Surrogate-model predictions for possibly hypothetical materials (not first-principles results)

F12SnTa2 (P-1) / ML-r²SCAN+U+rVV10 / hole effective mass: 5.0 m_e
AgInAs2O7 (C2/c) / ML-r²SCAN / hole effective mass: 8.5 m_e
NaLu(SO4)2 (P21/m) / ML-r²SCAN / hole effective mass: 5.9 m_e
CoCuHfS4 (Imma) / ML-r²SCAN+rVV10 / hole effective mass: 1.00 m_e
ClGa3Ge3Na4O12 sodalite / ML-r²SCAN / hole effective mass: 27.4 m_e
AlGaS2Se (Cc) / ML-r²SCAN / hole effective mass: 1.52 m_e
BaSrSbI (R3m) / ML-r²SCAN+rVV10 / hole effective mass: 1.94 m_e
Ba6ClF2N3 (P-42m) / ML-r²SCAN+rVV10 / hole effective mass: 2.75 m_e
BiF6RbTl (P63mc) / ML-r²SCAN / hole effective mass: 6.4 m_e
AsKMo2O9 (Pmmn) / ML-r²SCAN / hole effective mass: 5.1 m_e
AuF6In2Ru (P-1) / ML-r²SCAN / hole effective mass: 2.91 m_e
As2F8Ni (C2/m) / ML-r²SCAN+U / hole effective mass: 5.4 m_e
Cu2Mo4O16Sr3 (C2/m) / ML-r²SCAN+U / hole effective mass: 7.2 m_e
Cl4K2RbTl (P2/m) / ML-r²SCAN+rVV10 / hole effective mass: 3.5 m_e
F5GeK (Imm2) / ML-r²SCAN / hole effective mass: 10.4 m_e
Ca2Se7Si2Zn (P-421m) / ML-r²SCAN / hole effective mass: 1.33 m_e